Compound; Space group; Case; Method; Work function φ [eV]
NiPd2Zr; #139; (001)-oriented surface; ML-DFT (r2SCAN); 4.43
Ba2CaZn2N2; P21/m; (110) surface; ML-DFT (r2SCAN); 2.39
MnMo2Tc3; R3; (10-11) surface; ML-r2SCAN+rVV10; 4.29
WIn2Nb3Sc4C6; #166; (0001)-oriented surface; ML-r2SCAN+rVV10; 4.29